Estimates, from a fitted model

Columns: ML-estimated formation enthalpy [eV per atom]; ML-estimated bulk modulus B [GPa]
CoSe3Ti, -0.9 49.9
NdHg9S6F9, -1.4 49.0
Eu3InO6, -3.1 144
intermetallic Yb6Mn23, -0.12 79
cesium selenide (Cs5Se3), -1.3 14.8
potassium aluminum hydride (K3AlH6), -0.32 22.1
As5Ho, -0.53 62
manganese sulfide (Mn2S), -0.52 86
AgGe2, 0.10 77
Ni5As4, -0.30 133
intermetallic YbV4Al8, -0.31 116
Eu3ScO6 (R-3), -3.6 145
Na2SiS3, -1.2 27.9
NbZnSiClO5, -2.6 75
Cu3ZnSe4, -0.33 71
Zr6H3C6N4, -1.0 176